Machine-learning estimates, not calculations

When Re in place of one Al atom paired with Sr at an Al site in α-Al2O3 [R-3c] is calculated with estimated HSE06 (remark: shallow levels aren't counted), the +3/+2 level below the conduction band minimum is 7.18 eV.
When Re on Hf's site next to interstitial F in monoclinic HfO2 is calculated with surrogate HSE06 (remark: shallow levels aren't counted), the transition level below conduction band (+1/0) is 2.81 eV.
We ran estimated HSE06 on a F_i interstitial beside S on the O site in wurtzite ZnO (remark: shallow levels aren't counted) and found that its transition level below conduction band (+1/-1) is 1.35 eV.
When As replacing a N atom next to C substituting for Al in wurtzite AlN is calculated with estimated HSE06 (remark: shallow levels aren't counted), the transition level below conduction band (+3/+1) is 4.82 eV.
We ran ML-estimated HSE on an oxygen vacancy defect complexed with vanadium at an interstitial site in monoclinic ZrO2 (remark: shallow levels aren't counted) and found that its (+5/+4) level's depth below the conduction band minimum is 3.24 eV.
When As on N's site next to Cd on Si's site in sinoite (Si2N2O) is calculated with surrogate HSE06 (remark: shallow levels aren't counted), the transition level below conduction band (+3/+2) is 6.01 eV.